Read every value below as a machine-learned estimate of what the stated method would give, not as a calculation or measurement. Some random noise has been added.

According to estimated r²SCAN, the best-site segregation energy for the S_i defect located at the Si(100)/a-Sn0.6Zn0.4O1.6 boundary (remark: an idealized interface; a learned potential made the glass) equals -2.1 eV.
Using estimated r²SCAN, we find that the bulk-to-interface segregation energy for Al on the Si sublattice in the interfacial region of Ni2Ga3/Si(100) (remark: an idealized interface) is -1.08 eV.
The value we adopt for the estimated r²SCAN dopant segregation energy (best interface site relative to the semiconductor interior, negative if the interface is preferred) of the Ag_i defect at an interface site in the Pt3Si (cementite type)/SiGe(110) stack (remark: an idealized interface) is about -3.0 eV.
In this work, the bulk-to-interface segregation energy for an interstitial Zr atom at the interface of a-Al0.7Ca0.3O1.35 on SiGe3(001) (remark: an idealized interface; a learned potential made the glass) at the estimated r²SCAN level is -5.9 eV.
Q: What is the estimated r²SCAN segregation energy (best interface site versus semiconductor bulk, negative values favour pile-up) for an extra C atom between lattice sites at an interface site in the VSi2/SiGe(100) stack (remark: an idealized interface)? A: -2.3 eV.
Evaluating the dopant segregation energy (positive if the dopant prefers the semiconductor interior to every interface site) for Te on the Si sublattice at the boundary between SiGe(110) and a film of VNi2Ga (relaxed from COD 1522462) (remark: an idealized interface) with estimated r²SCAN gives -1.6 eV.
For the P_Ge substitutional defect placed at the TiSi (FeB type)-on-Ge(110) interface (remark: an idealized interface), the estimated r²SCAN segregation energy (energy change on moving the dopant from inside the semiconductor to its most stable interface site) is -2.4 eV.
In this work, the segregation energy (minimum dopant energy over interface sites minus its energy within the semiconductor) for an interstitial W atom at the buried interface of Pt2Ge (Fe2P type)-covered Ge(100) (remark: an idealized interface) at the estimated r²SCAN level is -2.93 eV.
The entry for one Fe atom in an interstitial position sitting between the Sb film and the Ge(100) surface (remark: an idealized interface) records the estimated r²SCAN segregation energy (best interface site versus semiconductor bulk, negative values favour pile-up) as -2.11 eV.
The solute segregation energy (energy with the dopant at its preferred interface site less that with it in the semiconductor) for an interface between SrGe and Si(110) containing an extra N atom between lattice sites (remark: an idealized interface), according to estimated r²SCAN, is about -1.7 eV.
Note on the TaPt2/Si(100) interface with an extra Ag atom between lattice sites (remark: an idealized interface): dopant segregation energy (positive if the dopant prefers the semiconductor interior to every interface site) with estimated r²SCAN is -2.0 eV.
Estimated r²SCAN predicts the segregation energy (minimum dopant energy over interface sites minus its energy within the semiconductor) for a single C atom replacing Si at the interface between TaNi2Ga (relaxed from COD 1522471) and Si(110) (remark: an idealized interface) to be -0.66 eV.
This section concerns interstitial B at the interface that Si(100) forms with a-Al2Mg2O5 (remark: an idealized interface; a learned potential made the glass), whose interface segregation energy (referenced to the dopant inside the semiconductor, negative if the best interface site attracts it) in estimated r²SCAN is about -1.52 eV.
In this work, the interfacial dopant segregation energy for one N atom in an interstitial position at the buried interface of Zn-covered Si(111) (remark: an idealized interface) at the estimated r²SCAN level is about -0.9 eV.
The segregation energy (dopant energy at the best interface site minus that inside the semiconductor) obtained with estimated r²SCAN for P substituting for Si at the buried interface of NiSi2-covered Si(110) (remark: an idealized interface) is -0.9 eV.
The entry for one Ga atom in place of a host Ge atom where TiSi2 (C54) meets Ge(100) (remark: an idealized interface) records the estimated r²SCAN minimum segregation energy (interface minus semiconductor interior, at the most favourable site) as -0.03 eV.
The estimated r²SCAN prediction for the interface segregation energy (referenced to the dopant inside the semiconductor, negative if the best interface site attracts it) of Be on the Si sublattice placed at the Cr (bcc)-on-Si(111) interface (remark: an idealized interface) is -2.0 eV.
